## cubic LaP(100)/rhombohedral CuAlO₂(011̄2)
ML-r²SCAN+rVV10 with HSE06 band edges results
VBM of LaP relative to CuAlO₂: 1.79 eV